Learned estimates of DFT results for real and hypothetical materials.

We ran ML-r²SCAN on the (11-21) surface plane of hexagonal Ga2RuLa6 in P-62m and found that its specific surface energy is 0.80 J/m^2.
We ran ML-r²SCAN on the Cd3Si/a-Al2O3 interface (remark: a learned potential made the glass; this method failed a lab check) and found that its effective metal work function is 3.93 eV.
When amorphous Sb14Ge4Te82 is calculated with ML-r²SCAN+D3 (remark: a learned potential made the glass), the formation energy is 0.07 eV atom⁻¹.
When a dilute Mn impurity in cubic V (vanadium) in Fm-3m is calculated with ML-r²SCAN, the solution energy relative to the elemental solute is -0.33 eV.
When rhombohedral MgV2O6 (magnesium metavanadate) in R3m is calculated with ML-r²SCAN+U, the incompressibility is 88 GPa.
When AgTlCu2Br4 in I222 is calculated with ML-r²SCAN+rVV10, the electron effective mass is 0.99 m_0.
We ran ML-r²SCAN on a pair of Zn_Cu and Cu_Zn antisite defects in trigonal Al5ZnCu4 in P-3m1 (charge: 0) and found that its total energy change on exchanging the positions of two nearby atoms is 0.08 eV.
When trigonal NpKI6 in P31c is calculated with ML-HSE06, the estimated Eg is 0.74 eV.
When amorphous Ta43Si36Sr11B10 oxide is calculated with ML-r²SCAN+rVV10 (remark: a learned potential made the glass), the formation energy is -3.00 eV atom⁻¹.
We ran ML-r²SCAN+rVV10 on BaIn2P2(0001) [P63/mmc] with a cubic C(110) overlayer (remark: this method failed a lab check) and found that its ideal work of separation is 2.57 J/m^2.
When non-crystalline Ti–Al–P–O (23.4 at.% Ti, 9 at.% Al, 2.1 at.% P and 65.5 at.% O) is calculated with ML-r²SCAN+rVV10 (remark: a learned potential made the glass), the Young's modulus is 123 GPa.
When monoclinic PbLiRbS2 in P21/m is calculated with ML-r²SCAN+rVV10, the estimated Eg is 2.05 eV.
When the Ge2ON2(110)/ZnO(10-10) heterojunction is calculated with ML-r²SCAN+rVV10 with HSE06 band edges, the valence band step from ZnO to Ge2ON2 is -0.48 eV.
We ran ML-r²SCAN on monoclinic AuFeSi in P21/m and found that its intraband plasma frequency is 3.11 eV.
When MgV2O6(001) with a Ni3N(0001) overlayer is calculated with ML-r²SCAN+rVV10 (remark: this method failed a lab check), the ideal work of separation is 1.48 J/m^2.
When a Mg substitutional on Cu (Mg(Cu)) in hexagonal Al2CuAgO4 in P-6m2 (defect formation energy minimized over growth conditions) is calculated with ML-r²SCAN with HSE06 band edges (remark: further charges may be stable), the defect formation energy at mid-gap is 2.88 eV.
When the interface of AlP with GaAsSb (Sb content 93.75%) (substrate: In0.625Al0.3125Ga0.0625P(001)) is calculated with ML-HSE06+SOC (remark: this method failed a lab check), the conduction band step from AlP to GaAs0.0625Sb0.9375 is 0.53 eV.
We ran ML-HSE06 on orthorhombic Ca2SrTeN4 in Pmn21 and found that its high-frequency dielectric constant is 4.51.
When Mg3Rh4Pd2Ga2Sb in I4/mmm is calculated with ML-r²SCAN, the intraband plasma frequency is 4.34 eV.
When amorphous Ge57Sr28Ta10Mg5 oxide is calculated with ML-r²SCAN (remark: a learned potential made the glass), the formation energy is -2.54 eV atom⁻¹.
We ran ML-r²SCAN on Ti5Si3/InGaP2(110) and found that its areal energy density of the interface is 0.29 J/m^2.
When Ta(111)/ML MoTe2 is calculated with ML-r²SCAN+rVV10, the ideal work of separation (unrelaxed) is 1.62 J/m^2.
We ran ML-PBEsol on rhombohedral ordered Ta0.75Nb0.25Te2 in R-3m and found that its electrical resistivity at 300 K is 101 μΩ·cm.
We ran ML-r²SCAN on the (021) surface plane of orthorhombic IrMnLa2N4 in Cmmm and found that its E_vac − EF is 2.73 eV.
When ZrNi3/F-terminated diamond(001) is calculated with ML-r²SCAN with HSE06 band edges (remark: this method failed a lab check), the n-type barrier height is 0.84 eV.
When a Mg substitutional on Na (Mg(Na)) in triclinic AgGa2NaTe2S2 in P-1 is calculated with ML-r²SCAN with HSE06 band edges (remark: further charges may be stable), the E(+/0) - E_VBM is 1.92 eV.
We ran ML-r²SCAN on rhombohedral ThBa2As2 in R-3m and found that its incompressibility is 26.9 GPa.
When the Ta3Re/a-HfO2 interface is calculated with ML-r²SCAN (remark: a learned potential made the glass), the work of separation W_sep without relaxation is 3.41 J/m^2.
When a neutral Zn monovacancy (v(Zn)) in tetragonal V2ZnSe4 in I41/amd (in the zinc-rich limit) is calculated with ML-r²SCAN+rVV10, the defect formation energy is 1.91 eV.
When the (103) surface of Ce3As2Cl in Immm is calculated with ML-r²SCAN, the E_vac − EF is 2.71 eV.
We ran ML-r²SCAN+rVV10 on monolayer PbI2 on Cd(0001) and found that its ideal work of separation (unrelaxed) is 0.26 J/m^2.
When Al2SnO5 in Cmcm is calculated with ML-r²SCANh, the static dielectric constant ε0 is 11.8.